Note: every value here is a machine-learned estimate of the named method's result; none was calculated or measured. Some random noise has been added.

ML-estimated HSE06 defect-pair binding energy for a vacancy on the P sublattice with Au on the Ga sublattice as its nearest neighbour in GaP (remark: all defects neutral): about 3.0 eV.
For Be substituting for Si placed at the ScAl3 (Cu3Au type)-on-Si(110) interface (remark: an idealized interface), we find the ML-estimated r2SCAN dopant segregation energy (positive if the dopant prefers the semiconductor interior to every interface site) to be -2.21 eV.
The interfacial work of separation obtained with ML-estimated r2SCAN+rVV10 for Mo(110)/orthorhombic perovskite-type LaScO3(001) with S at an areal density of 10.7 nm^-2 between film and substrate (remark: this method failed a lab check: a work of adhesion's change between two substrates) is about 0.9 J/m2.
The ML-estimated r2SCAN value of the relaxed work of adhesion for the Ir(111)-on-RuO2(101) (rutile structure) interface carrying B at a dose of 1.3e15 cm^-2 (remark: not checked against measurements) is 3.8 J/m².
We report the ML-estimated HSE06 complex binding energy (sum of the two neutral formation energies minus that of the neutral pair) for the Sc interstitial immediately neighbouring one Ni atom in an interstitial position in GaAs as 1.17 eV.
With ML-estimated HSE06, the incremental interstitial binding energy for the defect in silicon made by adding an extra Ni atom between lattice sites to the Be2V cluster (remark: all defects neutral) is about 2.06 eV.
The segregation energy per atom (most stable interface position minus a position inside the semiconductor) that ML-estimated r2SCAN assigns to an interface between Pt3Si and SiGe(110) containing Mo at an interstitial site (remark: an idealized interface) is about -1.75 eV.
Result for the defect in Si (Fd-3m) made by adding a single Hf interstitial to a single Ga4V defect (remark: all defects neutral), ML-estimated HSE06 level, incremental interstitial binding energy: about 2.1 eV.
Within ML-estimated r2SCAN, the interfacial work of separation for the interface between Hf(0001) and Pd2Si(11-21) (Fe2P structure) containing a sheet density of 1.0e15 B atoms per cm² (remark: not checked against measurements) comes to about 2.7 J/m2.
Result for a pair of adjacent defects in In2O3 (Ia-3) comprising the F interstitial and Si at a site normally held by O (remark: all defects neutral), ML-estimated HSE06 level, pairwise binding energy: 2.4 eV.
ML-estimated HSE06 | a single Sb atom replacing Si as a nearest neighbour of Sc on the Ge sublattice in SiGe (F-43m) | pair binding energy (neutral charge states, negative if unbound) | about 2.2 eV
In the ML-estimated HSE06 description of the Ca_Ti substitutional defect and Ca substituting for Sr side by side in tetragonal SrTiO3, the binding energy (drop in energy from two distant neutral defects to one neutral pair) is 0.3 eV.
